Estimated by a model fitted to DFT

β-SiC, interstitial nitrogen beside fluorine substituting for silicon by ML-HSE06 → E_B (neutral) 3.78 eV
bixbyite In2O3, substitutional Sc on the In site and Li substituting for In on neighbouring sites by ML-predicted HSE06 → energy released by the reaction Li_In(-1) + Sc_In(0) → Li_In–Sc_In(-1) 0.29 eV
silicon, Bi atom occupying a Si site next to a Fe_i interstitial by ML-predicted HSE06 → complex binding energy, Bi_Si(0) + Fe_i(0) → Bi_Si–Fe_i(0) 0.09 eV
monoclinic HfO2, manganese atom occupying a hafnium site next to yttrium substituting for hafnium by estimated HSE06 → reaction energy gain for Mn_Hf(0) + Y_Hf(-1) → Mn_Hf–Y_Hf(-1) 0.16 eV
monoclinic ZrO2, F_O-In_Zr complex by ML-predicted HSE06 → neutral-state association energy 4.96 eV
monoclinic Ga2O3, Ba_Ga-Si_Ga complex by ML-predicted HSE06 → binding energy of the complex formed via Ba_Ga(-1) + Si_Ga(+1) → Ba_Ga–Si_Ga(0) 0.64 eV
cubic diamond (C), O substituting for C paired with interstitial N at nearest-neighbour distance by ML-estimated HSE06 → binding energy (positive if they attract) (between neutral defects) 4.41 eV
hexagonal GaN, 1NN complex of In on the Ga sublattice with Se substituting for N by ML-estimated HSE06 → energy lowering upon pairing, In_Ga(0) + Se_N(+1) → In_Ga–Se_N(+1) -0.19 eV
periclase (MgO), As_O substitution next to a Cd atom occupying a Mg site by ML-predicted HSE06 → fixed-charge binding energy for As_O(+2) + Cd_Mg(0) → As_O–Cd_Mg(+2) 0.57 eV
alpha-Al2O3 in R-3c, F_O substitutional defect directly beside the Ca_Al substitutional defect by estimated HSE06 → binding energy of the neutral pair 8.02 eV
zinc-blende SiGe, Na atom at an interstitial site beside substitutional O on the Ge sublattice, an ordered alloy by ML-estimated HSE06 → binding energy (positive if they attract) (O_Ge(0) + Na_i(+1) → O_Ge–Na_i(+1)) 0.87 eV
wurtzite ZnO, complex of Cu replacing a Zn atom and substitutional Hf on the Zn sublattice by ML-HSE06 → binding energy (positive if they attract) (Fermi level at the valence band's top) -0.05 eV